All values below are estimates from a machine-learned model of what the named method would give, not calculations or measurements. Some random noise has been added.

The predicted binding energy (positive if they attract) (between neutral defects) for a niobium–cobalt defect pair (Nb(N)–Co(i)) in sinoite (disilicon dinitride oxide), using surrogate HSE06, is about 1.0 eV.
For the binding energy (positive if they attract) (between neutral defects) of the Ti-Fe pair (Ti(Zn)–Fe(i)) in zinc telluride, surrogate HSE06 yields 1.5 eV.
We consider the (Cd_{W}–O_{Se}) defect complex in 2H-WSe2, for which the surrogate HSE06 pair binding energy (isolated defects minus complex) for neutral pair from neutral constituents is about 0.9 eV.
The neutral binding energy (referenced to the two isolated neutral defects, positive if pairing is favoured) that surrogate HSE06 assigns to a defect pair in 1L-WSe2 with a vacancy left by a missing W atom next to one Mn atom adsorbed on the sheet is 4.9 eV.
Evaluating the binding energy (positive if they attract) (between neutral defects) for a vacancy of S next to C on Mo's site in 2H-MoS2 (P63/mmc) with surrogate HSE06 gives 1.5 eV.
The surrogate HSE06 binding energy (positive if they attract) (between neutral defects) for the P vacancy next to a vanadium substitutional on Ga in 3C-GaP is about 1.7 eV.
Using surrogate HSE06, we find that the E_bind for neutral pair from neutral constituents (positive means attraction) for the Bi–Au complex (Bi_Sn–Au_i) in rutile SnO2 (P4_2/mnm, No. 136) is 1.3 eV.
When Ga on Ti's site next to Ni on Ti's site in anatase TiO2 (I41/amd) is treated with surrogate HSE06, the pairing energy for neutral pair from neutral constituents (energy cost of separating the pair) is 0.5 eV.
Within surrogate HSE06, the pair binding energy for neutral defects (positive if bound) for the Fe_Ti-Cr_i associate in tetragonal STO (I4/mcm, No. 140) comes to 4.6 eV.
